PtAgZn6 (space group P-3) was studied in ML-DFT-r2SCAN, where its energy of formation equals -0.20 eV per atom.
Within ML-DFT-r2SCAN, Sc7Al7Te5O36 (space group R3) is found to have an electronic permittivity by r2SCAN of 3.87.
Be3 Bi2 Cu2 Ni4 Y2 (space group #164) was studied in ML-DFT-r2SCAN, where its plasma frequency equals 4.05 eV.
Within ML-r2SCAN+rVV10 with HSE06 band edges, a F dopant on a Te site in chalcopyrite CuAlTe₂ (at the chemical potential limit most favorable to the defect) (remark: further charges may be stable) is found to have a formation energy with Fermi level in mid gap of 2.70 eV.
Within ML-DFT-r2SCAN, In3 Rh2 (space group #166) is found to have an energy of formation of -0.39 eV per atom.
Ca5 Ga6 O14 (space group #14) was studied in ML-DFT-HSE06 (remark: without LO-TO splitting), where its top optical phonon equals 788 cm⁻¹.
amorphous La88W8Ti4 oxide was studied in ML-r2SCAN+rVV10 (remark: a learned potential made the glass), where its formation energy equals -3.57 eV/atom.
amorphous Ta57Mg43 oxide was studied in ML-DFT-r2SCAN (remark: a learned potential made the glass), where its static dielectric constant equals 15.7.
the Ba1 Bi1 Br1 O2(010) surface (space group #63) (from the bulk band edges) was studied in ML-DFT-r2SCAN, where its ionization potential equals 6.16 eV.
Within ML-DFT-r2SCAN, the (001) surface of Mg6CuAu2 (space group I4/mmm) is found to have a surface energy of 0.83 J/m².
Within ML-DFT-r2SCAN, As4 Nb6 Sr2 V9 (space group #139) is found to have a resistivity at 300 K of 64 μΩ cm.
A Nb antisite on the Lu site in Lu1 Nb1 O4 (space group #88) was studied in ML-r2SCAN with HSE06 band edges (remark: further charges may be stable), where its transition level above valence band (0/-1) equals 4.81 eV.
the Al8 Nb1 Rh8 Sc7(001) surface (space group #62) was studied in ML-DFT-r2SCAN, where its surface energy equals 1.72 J/m².
Within ML-r2SCAN with HSE06 band edges, Mo₃Si/Ge(110) (remark: this method failed a lab check) is found to have an electron barrier of 0.54 eV.
a film of Ru(0001) on W₂C(111) was studied in ML-r2SCAN+rVV10 (remark: this method failed a lab check), where its work of separation equals 4.37 J/m².
the In1 La6 Ru2(107) surface (space group #71) was studied in ML-DFT-r2SCAN, where its surface energy equals 0.78 J/m².
amorphous Hf82Al10Mg8 oxynitride with 39% N was studied in ML-r2SCAN+rVV10 (remark: a learned potential made the glass), where its formation energy equals -2.82 eV/atom.
Au1 Ba1 (space group #62) was studied in ML-DFT-r2SCAN, where its resistivity at 300 K equals 55 μΩ cm.
YInO3/BaSn0.25Ti0.75O3 on YLuO3(001) was studied in an ML model of a dielectric-dependent hybrid + SOC (remark: this method failed a lab check), where its hole barrier from the first layer into the second equals 0.07 eV.
Within ML-r2SCAN+rVV10, amorphous Pd71Hf29 oxynitride with 20% N (remark: a learned potential made the glass) is found to have a density of 7.38 g/cm³.
vanadium in hexagonal close-packed cobalt at 450 K was studied in ML-DFT-r2SCAN, where its free energy of segregation to grain boundaries equals -0.17 eV.
A neutral Ca vacancy in Ca4Ni7As6 (space group Im-3m) (Ca-rich) was studied in ML-DFT-r2SCAN, where its defect formation energy equals 2.45 eV.
A neutral vacancy on the Mo sublattice in Al1 Mo1 Pt6 (space group #123) (Mo-rich limit) was studied in ML-DFT-r2SCAN, where its defect formation energy equals 0.08 eV.
Within ML-DFT-r2SCAN, ordered AuGa₁.₅Al₀.₅ (space group #224) is found to have a predicted band gap of 0.00 eV.